Learned estimates of DFT results for known or invented materials (not first-principles results).

Within ML-DFT (r2SCAN), InMo(PO4)3 (R-3) is found to have a mean electron effective mass of 3.6 electron masses. Within ML-r2SCAN with hybrid band edges, a 4H-SiC channel with an a-Ge0.8In0.2O1.9 dielectric (remark: a learned potential made the glass; this method failed a lab check) is found to have an electron barrier of -0.81 eV. Within ML-DFT (r2SCAN), the (10-11) surface of SrSb2O6 (P-31m) (from the bulk band edges) is found to have an ionization potential of 7.95 eV. Within ML-DFT (r2SCAN), CsNaMgI3Br (Pmc21) is found to have an electronic permittivity by r2SCAN of 3.15. Cd7Ag3Bi14SbSe32 (P-1) was studied in ML-r2SCAN and r2SCAN+rVV10, where its electronic permittivity equals 13.2. Within ML-DFT (r2SCAN), Ag3Al (Pmmn) is found to have a plasma frequency of 7.76 eV. Within ML-r2SCAN+rVV10, α-In2Se3 monolayer (tetrahedral In down) on an As (01-12) electrode is found to have a unrelaxed work of separation of 0.28 J/m². Within ML-r2SCAN+rVV10, MoSi2N4 monolayer on a NbC (100) electrode is found to have a unrelaxed work of separation of 0.46 J/m². Cu at the Mg position in MgTe2O5 (Pbcn) (Δμ at the growth limit of lowest defect ΔHf) was studied in ML-r2SCAN with HSE06 band edges (remark: further charges may be stable), where its formation energy with Fermi level in mid gap equals 0.29 eV. Within ML-r2SCAN+rVV10, a-Ga–Ge–Te (21 at.% Ga, 50 at.% Ge and 29 at.% Te) (remark: a learned potential made the glass) is found to have a formation energy of 0.00 eV/atom. BaSrGeO4 (P21/c) was studied in ML-DFT (r2SCAN), where its shear modulus equals 36.1 GPa. a TiN (001)/La2SiO5 (−101) stack was studied in ML-r2SCAN+rVV10 with HSE06 band edges, where its electron barrier equals 1.77 eV. a fcc Ag (111)/cubic BaS (100) stack, coincidence cell 2 was studied in ML-r2SCAN+rVV10 with HSE06 band edges (remark: this method failed a lab check), where its electron barrier equals 0.81 eV. Ba2SrAg2 (Cmmm) was studied in ML-DFT (r2SCAN), where its plasma frequency equals 2.96 eV. C6H7O3F (P1) was studied in ML-r2SCAN+rVV10, where its hole mass equals 6.6 m_e. C6H6O6U (Fddd) was studied in ML-r2SCAN+rVV10, where its shear modulus equals 10.4 GPa.